# Estimates from a network trained on simulations for materials that may not exist (not calculations)

RaIn4S7 (Pc)
functional: ML-r2SCAN
maximum longitudinal piezoelectric voltage coefficient g_33*: 129 mV m/N